Surrogate-model predictions

ML-DFT (r2SCAN) gives Zn2GaTaN4 [I-4] (at 300 K) a lattice thermal conductivity (c) of 41 W/(m K).
ML-DFT (r2SCAN) gives Li6Ag2SnS8 [P-4m2] (at 300 K) a lattice thermal conductivity (c) of 1.3 W/(m K).
ML-DFT (r2SCAN) gives Ba3Ge4Te [R3c] (at 300 K) a lattice thermal conductivity (c) of 0.7 W/(m K).
ML-DFT (r2SCAN) gives BaZn2(GaO3)2 [P212121] (at 300 K) a lattice thermal conductivity (c) of 1.2 W/(m K).
ML-DFT (r2SCAN) predicts that ErGa3(BO3)4 [R32] (at 300 K) has a lattice thermal conductivity (c) of 5 W/(m K).
ML-r2SCAN+U predicts that ReNiF6 [R-3] (at 300 K) has a lattice thermal conductivity (c) of 8 W/(m K).
ML-DFT (r2SCAN) gives ordered CuGe0.5Sn0.5N2 [P2221] (at 300 K) a lattice thermal conductivity (c) of 17 W/(m K).
ML-DFT (r2SCAN) gives ordered Sr0.25Ca0.75TiO3 [Pm] (at 300 K) a lattice thermal conductivity (c) of 2.9 W/(m K).
ML-DFT (r2SCAN) gives La2O3 [R-3c] (at 300 K) a lattice thermal conductivity (c) of 5 W/(m K).
ML-DFT (r2SCAN) gives SrCN2 [P63/mmc] (at 300 K) a lattice thermal conductivity (c) of 7 W/(m K).
ML-DFT (r2SCAN) gives Rb3Sc(OH)6 [R-3c] (at 300 K) a lattice thermal conductivity (c) of 1.1 W/(m K).
ML-DFT (r2SCAN) predicts that K4Na2WO6 [P21/c] (at 300 K) has a lattice thermal conductivity (c) of 1.2 W/(m K).
ML-r2SCAN+rVV10 gives Cs2GeSe4 [C2/m] (at 300 K) a lattice thermal conductivity (c) of 0.5 W/(m K).
ML-r2SCAN+rVV10 predicts that Bi4SnSe7 [P-3m1] (at 300 K) has a lattice thermal conductivity (c) of 0.5 W/(m K).
ML-DFT (r2SCAN) gives KAsO [I4/mmm] (at 300 K) a lattice thermal conductivity (c) of 1.3 W/(m K).
ML-r2SCAN+U gives RbY(SO4)2 [P-3] (at 300 K) a lattice thermal conductivity (c) of 0.6 W/(m K).